Ba₃Pd₂As₂ (Immm) / ML-r2SCAN+rVV10 / estimated energy gap 0.00 eV